Machine-learning estimates, not calculations

ML-predicted r2SCAN predicts that interstitial Cl atoms [+3] in 3C-SiC has a diffusion barrier of 2.69 eV.
ML-predicted HSE06 gives a F_O substitution next to tin substituting for hafnium in polar orthorhombic HfO2 (remark: shallow levels aren't counted) a +1/-1 charge-state transition energy above the VBM of 4.32 eV.
estimated HSE06 predicts that the +2 state of interstitial C atoms in La2O3 in P-3m1 (hexagonal) has a diffusion barrier of 1.49 eV.
ML-predicted HSE06 predicts that a single Ti atom replacing Zn immediately neighbouring the Ag_Zn substitutional defect in wurtzite ZnO has a pair binding energy at total charge +1 of 1.11 eV.
estimated HSE06 gives the S_N-Ta_Ga pair in wurtzite GaN (remark: shallow levels aren't counted) a +2/+1 level relative to the VBM of 2.12 eV.
ML-estimated HSE06 gives a single F atom replacing O next to the K-on-Ga substitution in β-Ga2O3 a defect-pair binding energy for F_O(+1) + K_Ga(-2) → F_O–K_Ga(-1) of 1.69 eV.
surrogate HSE06 gives a complex of Y substituting for Zn and W at a site normally held by In at nearest-neighbour separation in crystalline InGaZnO4, with Ga and Zn ordered in rows (remark: shallow levels aren't counted) a transition level for +4/+3 relative to the VBM of 1.81 eV.
ML-r2SCAN gives mobile interstitial B with charge -1 in ZrO2 in P21/c (monoclinic) a kinetic barrier to long-range diffusion of 1.67 eV.
ML-predicted HSE06 gives the Na interstitial next to Cu substituting for Ga in zinc-blende GaAs a fixed-charge binding energy for Cu_Ga(-2) + Na_i(+1) → Cu_Ga–Na_i(-1) of 0.85 eV.
ML-predicted r2SCAN predicts that Mn_Al + V_Al complex carrying total charge +1 in Al2O3 (θ-phase) has a diffusion barrier of 2.88 eV.
ML-HSE06 gives the Ge_Si-Si_Hf pair in hafnon (HfSiO4) (remark: shallow levels aren't counted) a ε(+1/0) − E_V of 0.6 eV.
surrogate HSE06 predicts that the Te_Si-Cu_i complex in Si-I (remark: shallow levels aren't counted) has a +2/+1 level, VBM-referenced of 0.32 eV.